Estimated by a model fitted to DFT

Crystal & Theory & W$_{sep}$ [J m⁻²] \\
\hline
rock-salt NbN(100) on face-centered cubic Pt(110) & surrogate r2SCAN+rVV10 & 3.4 \\